{"formula": "Hf₂Te₃", "sg": "R3̄m, no. 166", "xc": "ML-r²SCAN+rVV10", "ratio of absorption cross-section to particle volume for a small sphere suspended in water at wavelengths of 400 to 700 nm [μm²/μm³]": 15.7}
{"formula": "Pd3Al2Se2", "sg": "R-3m", "xc": "ML-r2SCAN meta-GGA", "ratio of absorption cross-section to particle volume for a small sphere suspended in water at wavelengths of 400 to 700 nm [μm²/μm³]": 19.6}
{"formula": "PtCu₅Au₆", "sg": "P3m1, no. 156", "xc": "ML-r2SCAN meta-GGA", "ratio of absorption cross-section to particle volume for a small sphere suspended in water at wavelengths of 400 to 700 nm [μm²/μm³]": 24.9}
{"formula": "YNb₂Al₄", "sg": "I4/mmm, no. 139", "xc": "ML-r2SCAN meta-GGA", "ratio of absorption cross-section to particle volume for a small sphere suspended in water at wavelengths of 400 to 700 nm [μm²/μm³]": 13.5}
{"formula": "BaIrGe₃", "sg": "Cmmm, no. 65", "xc": "ML-r2SCAN meta-GGA", "ratio of absorption cross-section to particle volume for a small sphere suspended in water at wavelengths of 400 to 700 nm [μm²/μm³]": 16.9}
{"formula": "Ti₂CuSi₃", "sg": "Fmmm, no. 69", "xc": "ML-r2SCAN meta-GGA", "ratio of absorption cross-section to particle volume for a small sphere suspended in water at wavelengths of 400 to 700 nm [μm²/μm³]": 12.4}
{"formula": "V₈MoCr₂", "sg": "C2/m, no. 12", "xc": "ML-r2SCAN meta-GGA", "ratio of absorption cross-section to particle volume for a small sphere suspended in water at wavelengths of 400 to 700 nm [μm²/μm³]": 10.1}
{"formula": "La₂Pd₃AgAs₄", "sg": "P4̄m2, no. 115", "xc": "ML-r2SCAN meta-GGA", "ratio of absorption cross-section to particle volume for a small sphere suspended in water at wavelengths of 400 to 700 nm [μm²/μm³]": 16.2}
{"formula": "MgHf₃N₄", "sg": "R3̄m, no. 166", "xc": "ML-r2SCAN meta-GGA", "ratio of absorption cross-section to particle volume for a small sphere suspended in water at wavelengths of 400 to 700 nm [μm²/μm³]": 45.6}
{"formula": "ZnSn₄As₂", "sg": "P1̄, no. 2", "xc": "ML-r²SCAN+rVV10", "ratio of absorption cross-section to particle volume for a small sphere suspended in water at wavelengths of 400 to 700 nm [μm²/μm³]": 10.6}
{"formula": "Ca₂Pd₃PtGa₄", "sg": "P4̄m2, no. 115", "xc": "ML-r2SCAN meta-GGA", "ratio of absorption cross-section to particle volume for a small sphere suspended in water at wavelengths of 400 to 700 nm [μm²/μm³]": 30.4}
{"formula": "Y₃Cu₃Ga", "sg": "C2/m, no. 12", "xc": "ML-r2SCAN meta-GGA", "ratio of absorption cross-section to particle volume for a small sphere suspended in water at wavelengths of 400 to 700 nm [μm²/μm³]": 27.8}